Machine-learning estimates, not calculations

Al₅O₁₂Y₃ in Ia3̄d, interstitial Sb diffusion, garnet, q = +3 by surrogate HSE06 hybrid DFT => migration barrier 1.38 eV